Crystal	Space group	Method	Density of states at the Fermi energy [per eV per atom]
Ba2YNi3O7	Pmmm	ML-r²SCAN	0.137